Values estimated by a neural network for real and hypothetical materials (not simulated directly)

Q: What does ML-DFT (r2SCAN) give for Sc4PaNb3O16 (P-1) (remark: without LO-TO splitting)?
A: The highest optical phonon frequency at Γ is 823 1/cm.

Task: estimate the ML-r2SCAN+rVV10 with HSE06 band edges result for lithium metasilicate-structured lithium metasilicate (100) with an iridium(111) overlayer.
Answer: n-type Schottky barrier 4.31 eV

Task: estimate the ML-r2SCAN+rVV10 result for thallium(0001) covered by bismuth metasilicate (100) (remark: this method failed a lab check).
Answer: ideal work of separation 0.86 J m-2

Task: estimate the ML-DFT (r2SCAN) result for the (010) YHf3N5 surface (Cm).
Answer: surface energy 1.87 J m-2

Q: What does ML-hybrid DFT (HSE06) give for CaCu3Hf4O12 (Im-3)?
A: The shear modulus of elasticity is 106 GPa.

Task: estimate the ML-DFT (PBEsol) result for the (011) surface of Tm2Ti3Ge3Ru3O21 (P-1).
Answer: surface energy 1.19 J m-2

Task: estimate the ML-r2SCAN+rVV10 result for the graphite/single-layer bismuth oxybromide junction.
Answer: unrelaxed W_sep 0.26 J m-2

Q: What does ML-DFT (r2SCAN) give for the (111) TiTaAl2 surface (P4/mmm)?
A: The workfunction is 4.52 eV.

Task: estimate the ML-r2SCAN+rVV10 with HSE06 band edges result for the praseodymium bromide (11-20)/cubic zinc sulfide (111)B heterointerface, fit 4 (remark: 4f levels left out).
Answer: valence-band offset (PrBr3 minus ZnS) -1.75 eV

Task: estimate the ML-r2SCAN with HSE06 band edges result for carbon at the phosphorus position in ordered In0.5Al0.5P (I-42d) (remark: further charges may be stable).
Answer: (0/-1) charge transition level above the VBM 0.09 eV

Q: What does ML-r2SCAN with HSE06's shift give for S0.45Si0.4Se0.15 glass (remark: a learned potential made the glass; this method failed a lab check)?
A: The estimated Eg (Tauc) is 2.83 eV.

Q: What does ML-DFT (r2SCAN) give for an isolated Hf impurity in Ag (Fm-3m)?
A: The enthalpy of solution from the pure element is 0.55 eV.

Q: What does ML-r2SCAN with HSE06's shift give for amorphous Al64Si30Co6 oxide (remark: a learned potential made the glass; this method failed a lab check)?
A: The estimated Eg (Tauc) is 4.91 eV.

Q: What does ML-r2SCAN and r2SCAN+rVV10 give for RbYS2 (P63/mmc)?
A: The high-frequency dielectric constant ε∞ is 4.44.

Task: estimate the ML-hybrid DFT (HSE06) result for Al2P4Se4S9 (Cc).
Answer: estimated band gap Eg 2.66 eV

Task: estimate the ML-r2SCAN+rVV10 result for ordered BiSeI0.5Cl0.5 (P-1).
Answer: hole effective mass 1.21 m_e

Q: What does an ML model of a dielectric-dependent hybrid + SOC give for the calcium hafnate/strontium titanate interface, (001) orientation, at the in-plane lattice constant of YGaO3 (remark: this method failed a lab check)?
A: The valence-band offset (CaHfO3 minus SrTiO3) is -0.58 eV.

Task: estimate the ML-r2SCAN+rVV10 result for strontium metatantalate (100) covered by Sb2Te(0001) (remark: this method failed a lab check).
Answer: ideal work of separation 0.29 J m-2

Task: estimate the ML-DFT (r2SCAN) result for Ti4AgIr5 (P4/mmm).
Answer: shear modulus of elasticity 81 GPa

Task: estimate the ML-DFT (r2SCAN) result for NbAu2 on AlN(10-10).
Answer: energy per unit interface area 2.01 J m-2

Q: What does ML-DFT (r2SCAN) give for the (104) surface of Ag4MoPt3 (I4/mmm)?
A: The surface energy is 1.32 J m-2.

Task: estimate the ML-r2SCAN+rVV10 result for amorphous Sb36Ge22Te27S15 (remark: a learned potential made the glass).
Answer: formation energy relative to the pure elements 0.01 eV/atom

Q: What does ML-r2SCAN+U give for Zn4InFeNi9O16 (P2/m)?
A: The conduction-band effective mass is 4.6 m_e.

Q: What does ML-DFT (r2SCAN) give for Y3TaO7 (C222_1)?
A: The static dielectric constant ε0 is 23.1.

Task: estimate the ML-DFT (r2SCAN) result for BeS (Pcca).
Answer: high-frequency dielectric constant ε∞ (r2SCAN) 4.85

Q: What does ML-r2SCAN+rVV10 on a learned potential's paths give for interstitial sodium diffusion in Na2H2Se (C2/c) (ion charge: 1, path: the easiest)?
A: The activation barrier for hopping is 0.26 eV.

Q: What does ML-r2SCAN with HSE06 band edges give for the Rh2Sb/zinc selenide (001) contact (remark: this method failed a lab check)?
A: The n-type Schottky barrier is 1.34 eV.

Q: What does ML-hybrid DFT (HSE06) give for Re3Te2HS2 (C2/m)?
A: The high-frequency dielectric constant ε∞ is 10.0.

Q: What does ML-DFT (r2SCAN) give for Sr6Hf23In (Fm-3m)?
A: The ΔEf is 0.12 eV/atom.

Task: estimate the ML-DFT (r2SCAN) result for the (001) NaCu9P4 surface (I4/mcm).
Answer: workfunction 3.90 eV

Task: estimate the ML-r2SCAN, quasi-harmonic to first order result for Ba2CuSn4Hg7 (Cm).
Answer: average linear CTE at 300 K (r2SCAN) 21.6 10⁻⁶/K

Q: What does ML-DFT (r2SCAN) give for the (110) TiPd3 surface (Pm-3m)?
A: The workfunction is 4.33 eV.